Compound  Symmetry  Case  Method  Remark  Result
SiGe (Ge fraction 0.40625)/SiGe (Ge fraction 0.28125) heterojunction, (001) orientation, at the in-plane lattice constant of In0.3125Ga0.6875As  -  -  ML-HSE06+SOC  this method failed a lab check  CBO (Si0.71875Ge0.28125 relative to Si0.59375Ge0.40625) -0.09 eV
InGaP (In fraction 0.125)/GaP heterojunction, (001) orientation, at the in-plane lattice constant of AlAs0.4375P0.5625  -  -  ML-HSE06+SOC  this method failed a lab check  VBO (In0.125Ga0.875P relative to GaP) -0.04 eV
bcc Ta  -  dilute-limit Ir incorporation  ML-r2SCAN meta-GGA  -  solution enthalpy referenced to the pure solute element -1.91 eV
Ba3Sr2As2 (011) surface  Immm  -  ML-DFT-LDA  -  workfunction 2.46 eV
AlHfTaO6  Fmmm  -  ML-r2SCAN meta-GGA  -  static dielectric constant κ 29.4
amorphous Si43H57 at 1.927 g/cm³  -  -  ML-r2SCAN meta-GGA  a learned potential made the glass  static dielectric constant ε_0 8.7
AsIrSe (110) surface  P2_13  from the bulk band edges  ML-r2SCAN meta-GGA  -  VBM depth below vacuum 5.60 eV
a-Al–Si–La–O (20.1 at.% Al, 14.1 at.% Si, 3 at.% La and 62.8 at.% O)  -  -  an ML model of a learned potential  -  mass per unit volume 2.93 g cm⁻³
CoAuO2  Cmmm  -  ML-PBEsol+U  without LO-TO splitting  maximum zone-center phonon frequency (no LO-TO splitting) 661 cm⁻¹
a-GaSiSe (atomic ratio Ga:Si:Se = 32:10:58)  -  -  an ML model of a learned potential  -  mass per unit volume 4.19 g cm⁻³
Er7Lu8O24  Pm  -  ML-r²SCAN+U  -  compression modulus 164 GPa
film of Pb(111) on La2SiO5(−101)  -  -  ML-r²SCAN+rVV10 with HSE06 band edges  -  n-type Schottky barrier height 2.78 eV